Approximate values from a learned model for known or invented materials.

ML-r²SCAN run on SnRhCu2 (Pmmn) finished: estimated band gap E_g = 0.00 eV
ML-r²SCAN run on Sc2TiRe9 (P4/mmm) finished: plasma frequency ω_p = 4.69 eV
ML-r²SCAN run on CaGeSe2 (P-421c) finished: ε_s = 48.4
ML-r²SCAN run on a-ZrO2–crystalline Ti3Nb interface (remark: a learned potential made the glass; this method failed a lab check) finished: eWF = 3.60 eV
ML-r2SCAN with HSE06 band edges run on PoO2 (Fm-3m), Li at an interstitial site, in the growth that favours it most (remark: further charges may be stable) finished: energy of defect formation with the Fermi level at the gap centre = 0.87 eV
ML-RPBE run on Sn4AuAg(001) surface (P2/m) finished: RPBE ΔE_ads(*H) = 0.50 eV
ML-r2SCAN+rVV10 run on film of Fm-3m potassium hexachlorostannate (110) on P63mc indium nitride (10-10) (remark: this method failed a lab check) finished: ideal work of separation (W_sep) = 0.50 J/m²
ML-r2SCAN+rVV10 with HSE06 band edges run on Fm-3m zirconia(110)/P42/mnm tin dioxide (100) interface finished: valence band discontinuity ΔE_v (positive if higher in ZrO2) = 0.51 eV
ML-r2SCAN+U run on Pb6Bi3Fe3U2O24 (P-42m) finished: electron effective mass = 4.4 m_e
ML-r²SCAN run on Sr2Rh3O8 (C2/m) finished: electron effective mass = 6.6 m_e
ML-r²SCAN run on Bi3Ta2SbO12(1-10) surface (P-1), from the bulk band edges finished: ionization potential = 6.80 eV
ML-r²SCAN run on YBiTe2O9 (C2/c) finished: estimated band gap E_g = 3.04 eV
ML-r2SCAN+rVV10 run on glassy 63.9Al2O3·36.1GeO2 (remark: a learned potential made the glass) finished: density ρ = 3.62 g cm⁻³
ML-DD-RSH-CAM run on Sr2Ta2O7 (Fd-3m), W on Ta's site (remark: further charges may be stable) finished: (+/0) CTL above the VBM = 3.51 eV
ML-r²SCAN run on ordered Mg0.75Zn0.25O(111) surface (Pmmm) finished: ionization potential = 5.02 eV
ML-r2SCAN+rVV10 run on silver(001) in contact with magnesium tungstate (010) (wolframite structure) (remark: this method failed a lab check) finished: separation work = 0.55 J/m²
ML-r2SCAN+U run on TiCr2O6 (P42/mnm) finished: estimated band gap E_g = 0.00 eV
ML-r²SCAN run on Re2ThO6 (C2/m), neutral missing O atom, O-rich finished: defect formation enthalpy ΔH_f = 4.67 eV
ML-r2SCAN+rVV10 run on Na3Cu2Se4 (P21/c) finished: estimated band gap E_g = 0.00 eV
ML-r²SCAN run on TaMgYSnO6(110) surface (P-1) finished: E_surf = 0.72 J/m²
ML-HSE run on CdCu2SiS4 (I-42m) finished: electronic part of the relative permittivity (ε_el) = 5.96
ML-r2SCAN, averaged at 300 K, over all directions run on GaScSr2O5 (Cmc21) finished: ⟨m_h*⟩ = 3.7 m_e
ML-r²SCAN run on W3C2 (P63/mmc) finished: mean linear CTE at 300 K = 4.6 ppm/K
ML-r2SCAN+rVV10 run on film of C2/m Ni3Sn4(001) on Fm-3m lithium fluoride (100) (remark: this method failed a lab check) finished: ideal work of separation (W_sep) = 0.30 J/m²